Formula	Theory	Interfacial energy per unit area (γ_int) [J/m2]
CuGa2/Ge(001) Schottky contact	ML-DFT-r2SCAN	0.73
WC/InGaAs2(110) Schottky contact	ML-DFT-r2SCAN	2.49
Co3B on AlAs(001)	ML-DFT-r2SCAN	1.82
NbB2 on ZnO(000-1)	ML-DFT-r2SCAN	-0.64
Zr5Ge3/N-terminated diamond(001) Schottky contact	ML-DFT-r2SCAN	1.99
TaPt3 on ZnSe(001)	ML-DFT-r2SCAN	1.43
Hf2Ga/AlGaN2(000-1) Schottky contact	ML-DFT-r2SCAN	-1.41
LaPt2/ZnTe(001) Schottky contact	ML-DFT-r2SCAN	-0.03